Machine-learning estimates, not calculations

compound & space group & system & functional & result \\
\hline
SiC & P63mc & interstitial Sn diffusion, 4H, charge +4 & surrogate r2SCAN & migration barrier 3.62 eV \\
CoSi2 & - & O_Si–V_Si pair, fluorite-type & estimated r2SCAN & kinetic barrier to long-range diffusion 1.88 eV \\
Y3Al5O12 & - & +2 state of Cr on interstitial sites, garnet & ML-estimated HSE06 & energy barrier for diffusion (excluding formation) 0.92 eV \\
LaAlO3 & - & Sb in interstitial configuration carrying total charge -1, rhombohedral & ML-predicted r2SCAN & activation energy for migration 0.9 eV \\
CdTe & F-43m & vacancy-mediated beryllium diffusion, zinc-blende, on Cd's site, paired with a vacancy of Cd, charge -2 & surrogate HSE06 & kinetic barrier to long-range diffusion 1.61 eV \\
rutile GeO2 & - & vacancy-assisted N on O sites (with V_O) in charge state +3 & ML-predicted r2SCAN & activation energy for migration 2.21 eV \\
Al2O3 & C2/m & Ni in interstitial configuration in charge state +1, θ-phase & estimated r2SCAN & hopping barrier for long-range diffusion 0.13 eV \\
TiO2 & I41/amd & Se on the O site paired with a O vacancy with charge +2, anatase & surrogate HSE06 & migration barrier 2.19 eV \\
Y2O3 & - & W_Y–V_Y pair [0], bixbyite & estimated r2SCAN & long-range migration barrier 3.26 eV \\
ZnS & F-43m & Nb on the Zn site paired with a Zn vacancy in the -2 charge state, zinc-blende & ML-predicted r2SCAN & diffusion barrier 1.56 eV \\
ZnTe & - & As_Zn–V_Zn complex with charge -2, zinc-blende & ML-estimated r2SCAN & kinetic barrier to long-range diffusion 1.65 eV \\
WS2 & P63/mmc & Mo migration by the interstitial mechanism, bulk 2H, charge +1 & ML-r2SCAN & migration barrier 1.2 eV \\